Estimates, from a fitted model

# ML-estimated band gap [eV]; ML-estimated formation enthalpy [eV atom⁻¹]; ML-estimated electronic permittivity; ML-estimated bulk modulus [GPa]; ML-estimated thermal conductivity κ [W m⁻¹ K⁻¹]
SrY0.1Al1.9Se4: 3.9 -1.52 5.1 36.2 1.31
Mn0.44Al0.56N: 2.6 -1.11 6.0 166 19.2
Cs3W3AsO13: 3.5 -2.21 3.49 51 1.11
Zn0.85Co0.15F2: 6.0 -2.58 2.20 103 3.11
Rb2LiSmCl6: 6.7 -2.44 2.76 21.5 0.71
C0.25N0.75: 3.9 0.59 3.30 12.5 7.8
Cd0.2Hg0.8S: 1.2 -0.33 7.7 54 0.88
InHW2O6: 1.5 -1.84 5.2 133 4.15